Machine-learning estimates, not calculations

| formula | method | remark | work of separation [J/m²] |
|---|---|---|---|
| Pd$_{3}$S (001)/Ru (0001) interface | ML-r2SCAN+rVV10 | - | 3.2 |
| PrB$_{6}$ (111)/InF$_{3}$ (01$\bar{1}$2) interface | ML-r2SCAN+rVV10 | this method failed a lab check: work of separation | 0.9 |
| LaRh (001)/AgLaOS (001) interface | ML-r2SCAN+rVV10 | this method failed a lab check: work of separation | 2.2 |
| BP (110)/RbNdSe$_{2}$ (10$\bar{1}$4) interface | ML-r2SCAN+rVV10 | - | 0.6 |
| Na (111)/SiC (111)A (F$\bar{4}$3m) interface | ML-r2SCAN+rVV10 | this method failed a lab check: work of separation | 1.5 |
| P-4m2 AlInAs2(112) [zincblende (110)] on Pnma SrZnO2(001) | ML-r2SCAN+rVV10 | - | 1.7 |
| Pm-3m PrMg(100) on R-3m LiPb(10-11) | ML-r2SCAN+rVV10 | - | 1.7 |
| CoSn (0001)/Zr$_{2}$Ni (110) interface | ML-r2SCAN+rVV10 | - | 4.7 |